Surrogate-model predictions

compound	theory	remark	result
BaAg₂(011)/HfGeO₄(112)	ML-r2SCAN+rVV10	this method failed a lab check: work of separation	work of separation per unit area 1.67 J m⁻²
ThNi₂(0001)/YGe(010)	ML-r2SCAN+rVV10	-	work of separation per unit area 3.29 J m⁻²
Pm-3m TmIn3(100) on Fm-3m KBr(100)	ML-r2SCAN+rVV10	this method failed a lab check: work of separation	work of separation per unit area 0.58 J m⁻²
IrGe₄(101̄0)/TaNi₂(001)	ML-r2SCAN+rVV10	-	work of separation per unit area 3.34 J m⁻²
Sr(001) on Ga2O3(11−20) (corundum structure)	ML-r2SCAN+rVV10	this method failed a lab check: a work of adhesion's change between two substrates	interface separation energy 1.86 J m⁻²
CsPbCl₃(100)/AlInN₂(100) [wurtzite (11-20)]	ML-r2SCAN+rVV10	-	work of separation per unit area 1.26 J m⁻²
Ag(001)/Sn-terminated Ti₂SnC(0001)	ML-r2SCAN+rVV10	this method has passed no lab check, and failed one on pairs that react	interface separation energy 1.85 J m⁻²
V₂AlC(0001)/HfMo₂(110)	ML-r2SCAN+rVV10	-	work of separation per unit area 4.77 J m⁻²
Fm-3m Cu(111) on R-3c InF3(11-20)	ML-r2SCAN+rVV10	this method failed a lab check: work of separation	work of separation per unit area 0.63 J m⁻²
KPrTe₂(0001)/tetragonal BaTiO₃(210)	ML-r2SCAN+rVV10	-	work of separation per unit area 0.79 J m⁻²
ZnV₂O₆(001)/Cu₂CdGeS₄(010)	ML-r2SCAN+rVV10	-	work of separation per unit area 0.27 J m⁻²
LaCuO₂(112̄0)/Bi₂O₂Se(112)	ML-r2SCAN+rVV10	-	work of separation per unit area 0.8 J m⁻²
Pa-3 PdSb2(110) on P21/c Pt5Se4(001)	ML-r2SCAN+rVV10	-	work of separation per unit area 1.37 J m⁻²
SrCl₂(111)/hexagonal CdSe(0001)A	ML-r2SCAN+rVV10	-	work of separation per unit area 0.58 J m⁻²
I4/mmm WSi2(110) on P63/mcm Hf5Al3N(0001)	ML-r2SCAN+rVV10	-	work of separation per unit area 3.84 J m⁻²
Ru₄Si₃(001)/TlInS₂(101̄0)	ML-r2SCAN+rVV10	this method failed a lab check: work of separation	work of separation per unit area 1.22 J m⁻²
Rh(111)/β-silicon nitride-structured Si₃N₄(101̄0)	ML-r2SCAN+rVV10	this method failed its lab check	interface separation energy 2.75 J m⁻²
ThGe(100)/BaS₃(001)	ML-r2SCAN+rVV10	this method failed a lab check: work of separation	work of separation per unit area 1.83 J m⁻²
GaAs(110)/Ca₂SnO₄(010)	ML-r2SCAN+rVV10	-	work of separation per unit area 1.55 J m⁻²
Hf₅Si₃(101̄0)/NbB₂(0001)	ML-r2SCAN+rVV10	-	work of separation per unit area 4.88 J m⁻²
R-3m B13C2(01-12) on Pnma Cr3C2(001)	ML-r2SCAN+rVV10	-	work of separation per unit area 5.33 J m⁻²
Imm2 SrSi6N8(100) on Pmn21 AgCd2GaS4(100)	ML-r2SCAN+rVV10	-	work of separation per unit area 1.81 J m⁻²
Pd(001)/PbWO₄(101)	ML-r2SCAN+rVV10	this method failed a lab check: a work of adhesion's change between two substrates	interface separation energy 0.91 J m⁻²
Ta₂Ni(110)/CaMg₂As₂(101̄1)	ML-r2SCAN+rVV10	this method failed a lab check: work of separation	work of separation per unit area 2.21 J m⁻²